- cubic magnesium selenide MgSe$_2$ [Pa$\bar{3}$], Co$_{Se}$, under the most favorable growth conditions for the defect: ML-r2SCAN with HSE06 band edges (remark: further charges may be stable) formation energy with Fermi level in mid gap 3.05 eV
- amorphous Ge64Ga4Te32: ML-r2SCAN+rVV10 (remark: a learned potential made the glass) formation energy 0.10 eV/atom
- trigonal Zr$_8$C$_3$Sb$_2$N$_3$ [P$\bar{3}$m1]: ML-r²SCAN formation energy -1.26 eV per atom
- amorphous Er$_{0.6}$P$_{0.4}$O$_{1.9}$/4H-SiC interface: ML-r2SCAN with hybrid band edges (remark: a learned potential made the glass; this method failed a lab check; 4f levels left out) electron barrier 2.15 eV
- tetragonal V [I4/mmm], dilute solid solution of niobium: ML-r²SCAN heat of solution from its element 0.28 eV
- Cu3Nb7O19 [P63/m], neutral O vacancy, O-rich: ML-r²SCAN formation energy 4.20 eV
- amorphous Ba$_{0.7}$Al$_{0.3}$O$_{1.15}$/4H-SiC interface: ML-r2SCAN with hybrid band edges (remark: a learned potential made the glass; this method failed a lab check) electron barrier 0.30 eV
- single-layer palladium disulfide/silver(110): ML-r2SCAN+rVV10 unrelaxed work of separation 0.81 J/m²
- yttrium disilicate (110) (thortveitite type) covered by aluminum(001): ML-r2SCAN+rVV10 (remark: this method failed a lab check) work of separation 0.85 J/m²
- film of platinum(111) on tin selenide (010) [Cmcm]: ML-r2SCAN+rVV10 with HSE06 band edges (remark: this method failed a lab check) electron barrier 0.13 eV
- orthorhombic intermetallic RuTi$_2$Sn [Pnma]: ML-r²SCAN shear modulus 55 GPa
- BaRhAgH6 [F-43m], (111) surface, from the bulk band edges: ML-r²SCAN ionization potential 4.64 eV
- Ba2TeS [R-3m], Ba and Te on each other's sites, charge: 0: ML-r2SCAN+rVV10 energy to exchange two nearby atoms 8.05 eV
- tetragonal tungsten sulfide W$_5$S$_4$ [I4/m]: ML-r2SCAN+D4 shear modulus 84 GPa
- monoclinic HIn$_2$Ge$_3$ [C2/c]: ML-r²SCAN formation energy 0.11 eV per atom
- cubic lutetium indium carbide Lu$_3$InC [Pm$\bar{3}$m], (111) slab: ML-r²SCAN surface energy 1.90 J/m²
- monoclinic intermetallic Pd$_2$NiRh$_6$ [C2/m]: ML-r²SCAN plasma frequency 4.84 eV
- cubic intermetallic La$_7$Pt [Fm$\bar{3}$m]: ML-LDA estimated band gap 0.00 eV
- cubic Ag$_2$NiSiS$_4$ [I$\bar{4}$3m], at a temperature of 300 K: ML-r²SCAN isotopically pure lattice thermal conductivity 0.70 W/(m K)
- stannite Ag$_2$ZnSnS$_4$, N$_{S}$: ML-HSE (remark: further charges may be stable) transition level above valence band (0/-1) 0.71 eV
- nickel monoboride/aluminum arsenide (001): ML-r2SCAN with HSE06 band edges (remark: this method failed a lab check) electron barrier 0.90 eV
- NbRh on BeTe(110): ML-r²SCAN interface energy 0.78 J/m²
- tetragonal Er$_3$Mg$_3$Cr$_3$BPt$_8$ [P$\bar{4}$m2]: ML-r²SCAN shear modulus 54 GPa
- amorphous Hf71W29 oxide: ML-r2SCAN+rVV10 (remark: a learned potential made the glass) density 7.99 g/cm³
- triclinic sodium lithium molybdenum oxide NaLi$_3$Mo$_4$O$_{14}$ [P$\bar{1}$]: ML-r²SCAN hole mass 16.9 m_e
- rhombohedral yttrium scandium oxide Y$_3$ScO$_6$ [R$\bar{3}$]: ML-r²SCAN mean linear thermal expansion at 300 K 6.4 ppm/K
- ErGa2 on N-terminated diamond(001): ML-r²SCAN interface energy 2.09 J/m²
- amorphous Al$_{0.6}$Er$_{0.4}$O$_{1.5}$/gallium nitride interface: ML-r2SCAN with hybrid band edges (remark: a learned potential made the glass; this method failed a lab check; 4f levels left out) electron barrier 2.05 eV
- amorphous Ge69Ca17C14 oxide: ML-r²SCAN (remark: a learned potential made the glass) static dielectric constant 7.6
- monoclinic C$_6$H$_8$Cl$_4$N$_4$Pd [P2$_1$/c]: ML-r2SCAN+rVV10 hole mass 6.9 m_e
- cubic barium rhodium germanide BaRhGe [P2$_1$3], neutral V$_{Rh}$, Rh-rich conditions: ML-r²SCAN formation energy 1.22 eV
- rhombohedral potassium praseodymium cadmium sulfide KPrCdS$_3$ [R3m]: ML-r2SCAN+D4 bulk modulus 34.6 GPa